# Estimates from a network trained on simulations for possibly hypothetical materials (not simulated directly)

ML-r²SCAN+U predicts that cubic Ba2MnUO6 (#225) has a hole effective mass mp* of 2.41 m_e.
ML-r²SCAN+rVV10 predicts that cubic TaCoSn (#216) has an isotope-pure κph at T = 300 K, averaged over directions (BTE, r2SCAN) of 25.1 W/m·K.
ML-r²SCAN+rVV10 gives trigonal Na3ScBr6 (#163) a hole effective mass mp* of 3.6 m_e.
ML-r²SCAN+rVV10 with HSE06 band edges predicts that magnesium silicon arsenide (110) [I-42d] on an yttrium oxyfluoride (0001) [R-3m] substrate has a valence-band edge of MgSiAs2 above that of YOF of 3.39 eV.
ML-r²SCAN gives tetragonal LiCuAlF6 (#102) a conduction-band effective mass of 20.1 m_e.
ML-r²SCAN+U predicts that Ba3WO6 (C2/c) has a G of 31.3 GPa.
ML-r²SCAN with HSE06 band edges gives C at the O position in orthorhombic Mg3(BO3)2 (#58) (in the growth environment that most promotes this defect) (remark: further charges may be stable) an energy of defect formation with the Fermi level at the gap centre of 3.95 eV.
ML-r²SCAN gives the monoclinic SnIrF5(201) surface (#4) a surface formation energy of 0.40 J/m2.
ML-r²SCAN+rVV10 with HSE06 band edges gives Ba2ZrS4(001) [I4/mmm] on a calcium fluoride (110) [Fm-3m] substrate a valence-band edge of Ba2ZrS4 above that of CaF2 of 4.54 eV.
ML-r²SCAN predicts that tetragonal TlBa2AcF8 (#119) (remark: without LO-TO splitting) has a highest Γ-point phonon frequency of 338 cm^-1.
ML-r²SCAN predicts that orthorhombic Sc2IrPdGa4 (#38) has an estimated energy band gap of 0.00 eV.
ML-r²SCAN gives orthorhombic CaMg3ScZn5Ir2 (#42) a bulk resistivity at room temperature of 26.9 micro-ohm cm.